Estimated by a model fitted to DFT

Crystal, Symmetry, System, Method, Remark, Result
cuprite Cu2O, -, Li_i interstitial beside rhenium in place of one copper atom, surrogate HSE06, -, binding energy of the +3 complex -1.05 eV
cubic Y2O3, Ia-3, nearest-neighbour pair of a single Na atom replacing Y and a vacancy on the Y sublattice, surrogate HSE06, shallow levels aren't counted, -3/-4 level relative to the VBM 2.44 eV
SiC, F-43m, "migration of interstitial P, 3C, charge -1", ML-HSE06, -, kinetic barrier to long-range diffusion 1.64 eV
"zircon, ZrSiO4", -, Ti_Zr substitutional defect with a single Hf atom replacing Si as its nearest neighbour, surrogate HSE06, shallow levels aren't counted, E(-1/-2) − E_VBM 5.91 eV
"In0.5Ga0.5As, with In and Ga in alternate (001) planes (the real alloy is mostly random)", -, +1 state of the Ti interstitial, ML-estimated HSE06, -, energy barrier for diffusion (excluding formation) 0.99 eV
anatase TiO2, I41/amd, Y on the Ti sublattice in the first coordination shell of B substituting for Ti, ML-estimated HSE06, -, reaction energy gain for B_Ti(-1) + Y_Ti(0) → B_Ti–Y_Ti(-1) 0.8 eV
wurtzite GaN, -, nearest-neighbour configuration of Ag occupying one Ga site and C occupying one N site, ML-estimated HSE06, shallow levels aren't counted, transition level above valence band (+2/+1) 1.04 eV
zinc-blende gallium(III) phosphide, F4̄3m, "interstitial vanadium diffusion, q = +4", ML-estimated r2SCAN meta-GGA, -, migration barrier 1.81 eV
wurtzite ZnO, P63mc, complex of an Ag_Zn substitution and copper on the zinc site, ML-HSE06, -, binding energy of the neutral pair 0.26 eV
α-quartz SiO2, P3221, Na at an interstitial site and one Na atom in an interstitial position side by side, ML-HSE06, -, neutral binding energy 3.46 eV
wurtzite BeO, -, nearest-neighbor pair of phosphorus at an oxygen site and fluorine replacing an oxygen atom, estimated HSE06, -, binding energy (Fermi level at mid-gap) 1.17 eV
"Hf0.5Zr0.5O2 in hafnia's polar orthorhombic form, with Hf and Zr in alternate (001) planes", -, As at a Zr site next to the Zr vacancy, ML-estimated HSE06, shallow levels aren't counted, transition level above valence band (-1/-3) 1.74 eV
bulk 2H-MoS2, -, Al_Mo-Te_S pair, estimated HSE06, -, neutral complex dissociation energy 0.6 eV
cubic GaAs, -, V_As vacancy next to a chlorine interstitial, ML-predicted HSE06, -, defect-pair binding energy for v_As(+1) + Cl_i(-1) → v_As–Cl_i(0) 2.15 eV
monoclinic HfO2, -, Al on Hf's site next to interstitial O, ML-HSE06, shallow levels aren't counted, "0/-1 level, VBM-referenced 1.48 eV"
theta-Al2O3, C2/m, Ge on the Al sublattice next to substitutional Ga on the Al site, estimated HSE06, -, neutral binding energy -0.01 eV